# Learned estimates of DFT results for possibly hypothetical materials

- Pt7SnN2 [P4]: ML-r2SCAN imaginary dielectric function ε2 (interband only) at 5 eV 8.7